Surrogate-model predictions for possibly hypothetical materials:

Compound; Symmetry; Functional; Atomisation energy per atom [eV/atom]
Sc₆Al₂Si₂Pd; P1̄; ML-DFT-r2SCAN; 4.70
NaTlCl₆; P3̄1c; ML-r²SCAN+rVV10; 2.45
Ta3Mg5; P321; ML-r²SCAN+rVV10; 4.10
Rh2Fe3Ga; R-3m; ML-DFT-r2SCAN; 4.86
Mg₂Zr₃C₂O₃; P3m1; ML-DFT-r2SCAN; 6.55
LiCr₈O₁₄; Pm; ML-DFT-r2SCAN; 5.31
BiHfSbO₆; P3̄1c; ML-DFT-r2SCAN; 5.36
Sr₃Ge₃IrPd; P3; ML-DFT-r2SCAN; 4.24
BaAg6Ge2; P4/mmm; ML-DFT-r2SCAN; 3.16
TiNi2Pd8; C2/m; ML-DFT-r2SCAN; 4.49
Li₂TlGaSe₄; I4̄; ML-DFT-r2SCAN; 3.14
CaCu₅In₂; Immm; ML-DFT-r2SCAN; 3.34
YNiFe₂Ga₄; R3̄m; ML-DFT-r2SCAN; 4.00
C₁₂H₁₄Cl₂CuN₂; P2₁/c; ML-r²SCAN+rVV10; 4.71
RhNiAuIn; Pmmm; ML-DFT-r2SCAN; 4.13
TaSiTe3; P-1; ML-r²SCAN+rVV10; 4.38
Ba₁₂Rh₅Ag; C2/m; ML-r²SCAN+rVV10; 3.46
CaLa4Pd5; P4/mmm; ML-DFT-r2SCAN; 4.62
BeAs₂; Pna2₁; ML-r²SCAN+rVV10; 3.53
Si9As4Se9; I-4m2; ML-r²SCAN+rVV10; 3.90
Rb₃PdO₂; Pnnm; ML-r²SCAN+rVV10; 3.16
Fe₂Co₃Rh₃; Pmmm; ML-DFT-r2SCAN; 5.06
PrMoN₂; Pnma; ML-DFT-r2SCAN; 5.90
CaZnB₂S₅; Pbca; ML-DFT-r2SCAN; 4.44
LaZn₂; Fd3̄m; ML-DFT-r2SCAN; 2.62
CdInClSe; Cmmm; ML-r²SCAN+rVV10; 2.77
NiPd₃; Pmmm; ML-DFT-r2SCAN; 4.21
KCu3O2; P-3m1; ML-DFT-r2SCAN; 3.83
ZrAs₃N₄; Pm3̄m; ML-DFT-r2SCAN; 4.22
Ca₂SiI₃Cl₄; P1̄; ML-r²SCAN+rVV10; 3.65
Sc₄GaS₃; I4/mmm; ML-r²SCAN+rVV10; 5.43
MgCuP; F4̄3m; ML-r²SCAN+rVV10; 3.58